# Learned estimates of DFT results for possibly hypothetical materials (not simulated directly)

formula  space group  case  theory  remark  result
a-B2O3 in contact with InP  -  -  ML-r2SCAN with hybrid band edges  a learned potential made the glass; this method failed a lab check  conduction-band edge of B2O3 above that of InP 5.00 eV
In0.375Ga0.625As/Ge on Ge(110)  -  -  ML-HSE06 with spin–orbit coupling  this method failed a lab check  valence-band edge of In0.375Ga0.625As above that of Ge -0.36 eV
TiPd7O16  P21/m  at 300 K  ML-DFT (r2SCAN)  -  phonon thermal conductivity of the isotopically pure crystal 31.0 W/(m·K)
orthorhombic Ca7CuGe7Se22O3  Imm2  -  ML-DFT (r2SCAN)  -  electron effective mass 4.6 m_0
monoclinic TlAl7Ag7RuSb8O48  C2  -  ML-r2SCAN+U  -  shear modulus 83 GPa
K(110)/anti-CdI2-type Nb2C(01−12) stack  -  -  ML-r2SCAN+rVV10  this method failed a lab check  work of separation 0.93 J/m²
HfZrO4(001) [P-1] [baddeleyite (001)] on a La2O3(01-11) [P-3m1] substrate  -  -  ML-r2SCAN+rVV10 with HSE06 band edges  -  valence-band edge of HfZrO4 above that of La2O3 -0.64 eV
rhombohedral Cs3RbK4Cl8(0001) slab  R-3m  -  ML-r2SCAN+rVV10  -  surface formation energy 0.27 J/m²
orthorhombic Ba3Ga2SnSi  Imm2  -  ML-DFT (r2SCAN)  -  estimated E_gap 0.00 eV
glassy Ca0.64Si0.36O0.782N0.385  -  -  ML-r2SCAN+rVV10  a learned potential made the glass  formation energy relative to the pure elements -2.56 eV per atom
trigonal Ca8Ag9Ge4Pt3  P-3m1  -  ML-DFT (r2SCAN)  -  shear modulus 30.2 GPa
tetragonal ZrCoSn2  P4/nmm  -  ML-PBEsol with spin–orbit coupling  -  room-temperature resistivity 38.0 μΩ·cm
interface between PdY and a-HfO2  -  -  ML-DFT (r2SCAN)  a learned potential made the glass  unrelaxed W_sep 2.96 J/m²
Al4Co15Pd2  P-3c1  -  ML-DFT (r2SCAN)  -  room-temperature resistivity 13.0 μΩ·cm
MnCsF2Cl  P1  -  ML-r2SCAN+U+rVV10  -  electron effective mass 0.47 m_0
β-Al1.25In0.25Ga0.5O3/β-Al0.75In0.25GaO3 on β-AlIn0.25Ga0.75O3(010)  -  -  an ML model of a dielectric-dependent hybrid with spin–orbit coupling  this method failed a lab check  valence-band edge of β-Al1.25In0.25Ga0.5O3 above that of β-Al0.75In0.25GaO3 -0.17 eV
Sr3VS5  Pnma  at 300 K  ML-r2SCAN+rVV10  -  phonon thermal conductivity of the isotopically pure crystal 1.12 W/(m·K)
AlP0.5625Sb0.4375/Al0.4375Ga0.5625As0.5Sb0.5 on InP(001)  -  -  ML-HSE06 with spin–orbit coupling  this method failed a lab check  valence-band edge of AlP0.5625Sb0.4375 above that of Al0.4375Ga0.5625As0.5Sb0.5 -0.34 eV
tetragonal Ca11(CN2)2N6  P4_2/mnm  -  ML-DFT (r2SCAN)  -  electronic dielectric constant 5.03
monoclinic Am3NbO6  P2_1/c  niobium vacancy diffusion, ion charge: 3, path: the easiest  ML-r2SCAN on a learned potential's paths  -  Em 2.58 eV
rhombohedral Li4Pb3O8(0001) slab  R-3m  -  ML-DFT (r2SCAN)  -  surface formation energy 0.40 J/m²
triclinic InAsO4·H2O  P-1  -  ML-DFT (r2SCAN)  -  static dielectric constant κ 7.6
La4Ru2Cu  Cm  -  ML-DFT (r2SCAN)  -  bare plasma frequency ωpl 2.12 eV
trigonal LuZrO(01-12) slab  P3m1  -  ML-DFT (r2SCAN)  -  surface formation energy 1.38 J/m²